Machine-learning estimates for possibly hypothetical materials (not simulated directly).

[ML-r2SCAN+rVV10] amorphous boron titanium aluminum oxide (B0.41Ti0.32Al0.27O1.66) (remark: a learned potential made the glass): tensile modulus = 87 GPa
[ML-r2SCAN+rVV10] amorphous barium germanium oxide (Ba0.65Ge0.35O1.35) (remark: a learned potential made the glass): tensile modulus = 44.7 GPa
[ML-r2SCAN+rVV10] amorphous Fe38Ge9Se53 (remark: a learned potential made the glass): energy of formation = -0.30 eV/atom
[ML-r2SCAN+rVV10] film of cubic Ca(110) on monoclinic Cu2SiSe3(010) (remark: this method failed a lab check): W_sep = 2.25 J/m^2
[ML-HSE06 hybrid DFT] B26P3 in P-1, #2: electronic part of the relative permittivity (ε_el) = 7.29
[ML-r2SCAN meta-GGA] amorphous Se69B31 oxynitride with 72% N (remark: a learned potential made the glass): static dielectric constant = 8.9
[ML-r2SCAN on a learned potential's paths] La7SmFe8Si16 in I4122, #98, V_Si migration, path: the easiest: migration energy ΔE_m = 1.22 eV
[ML-r2SCAN meta-GGA] Cu3In in Pm-3m, #221: plasma energy = 9.09 eV
[ML-r2SCAN+rVV10] film of monoclinic Pb2O3(10-1) on cubic BeS(110) (remark: this method failed a lab check): W_sep = 1.18 J/m^2
[ML-r2SCAN with HSE06 band edges] Ti2In5/c-BN(001) interface (remark: this method failed a lab check): n-type Schottky barrier height = 2.92 eV
[ML-HSE06 + spin-orbit coupling] Al0.3125Ga0.6875As0.5625P0.4375/Al0.1875Ga0.8125As0.875P0.125 on GaAs(001) (remark: this method failed a lab check): valence band offset (Al0.3125Ga0.6875As0.5625P0.4375 relative to Al0.1875Ga0.8125As0.875P0.125) = -0.16 eV
[an ML model of the study of adsorption in HSE06+D4 (starting from r2SCAN's structures)] AgNb3VS8 in R3m, (01-18) surface: Cl adsorption energy (HSE06+D4) = -0.97 eV